tetragonal Ba$_{5}$Sc$_{4}$S (space group No. 115) by ML-DFT (r2SCAN) => N(E$_{F}$) 0.74 per eV per atom
monoclinic KDyGeS$_{4}$ (space group No. 4) by ML-r2SCAN+rVV10 and r2SCAN => C$_{66}$ 19.7 GPa